A fitted model's guesses for known or invented materials

1. monoclinic SnSc2TiMg4 (space group P2/m, No. 10): ML-DFT (r2SCAN) reflectance (λ = 450 nm) 50.8 %
2. monoclinic Ca2Co3Si5 (space group C2/c, No. 15): ML-DFT (r2SCAN) reflectance (λ = 450 nm) 43.0 %
3. orthorhombic CuTiB2 (space group Amm2, No. 38): ML-DFT (r2SCAN) reflectance (λ = 450 nm) 45.5 %
4. tetragonal La2ScAs2 (space group P4/mbm, No. 127): ML-DFT (r2SCAN) reflectance (λ = 450 nm) 38.3 %
5. orthorhombic Ti5NbPt6 (space group Cmmm, No. 65): ML-DFT (r2SCAN) reflectance (λ = 450 nm) 49.9 %
6. YbMn (space group Pnma): ML-DFT (r2SCAN) reflectance (λ = 450 nm) 53.5 %
7. tetragonal Y2NbFe9 (space group P4/mmm, No. 123): ML-DFT (r2SCAN) reflectance (λ = 450 nm) 54.3 %
8. monoclinic Y6Al3B2Pd3Rh10 (space group Cm, No. 8): ML-DFT (r2SCAN) reflectance (λ = 450 nm) 49.6 %
9. orthorhombic Sc6Zn2RuAu3 (space group Cmmm, No. 65): ML-DFT (r2SCAN) reflectance (λ = 450 nm) 40.1 %
10. monoclinic Hf4TaRhP2 (space group Pm, No. 6): ML-DFT (r2SCAN) reflectance (λ = 450 nm) 47.0 %
11. cubic Ni7Ga (space group Fm-3m, No. 225): ML-DFT (r2SCAN) reflectance (λ = 450 nm) 60.9 %
12. tetragonal La2Rh3RuP4 (space group P-4m2, No. 115): ML-DFT (r2SCAN) reflectance (λ = 450 nm) 43.4 %